Task: estimate the ML-DFT-r2SCAN result for 37.6SiO2-35.4TeO2-10.5Al2O3-16.6HfO2 glass (mol%) (remark: a learned potential made the glass).
Answer: static dielectric constant 9.5